Surrogate-model predictions

According to estimated r2SCAN+rVV10, a hexagonal CdSe (0001)A/ZnTe (111)A junction has a work of separation W_sep of 0.8 J/m2.
According to estimated r2SCAN+rVV10, a TiC (100)/Cu2CdSiTe4 (001) junction (remark: this method failed a lab check: work of separation) has a work of separation W_sep of 1 J/m2.
According to estimated r2SCAN+rVV10, a Zr3Te (100)/K3As (10-11) junction (remark: this method failed a lab check: work of separation) has a work of separation W_sep of 1.2 J/m2.
According to estimated r2SCAN+rVV10, an InBi (001)/Fe3Si (111) junction has a work of separation W_sep of 1.8 J/m2.
At the estimated r2SCAN+rVV10 level, a PdCoO2 (0001)/TiCoSb (100) junction (remark: this method failed a lab check: work of separation) shows a work of separation W_sep of 3.8 J/m2.
According to estimated r2SCAN+rVV10, a Tc (10-10)/CdSiAs2 (110) junction (remark: this method failed a lab check: work of separation) has a work of separation W_sep of 2.7 J/m2.
According to estimated r2SCAN+rVV10, a ThTe (110)/cubic ZnS (110) junction (remark: this method failed a lab check: work of separation) has a work of separation W_sep of 1.4 J/m2.
At the estimated r2SCAN+rVV10 level, P4/mmm CoPt(101) on Cmcm SrSn(010) shows a work of separation W_sep of 1.8 J/m2.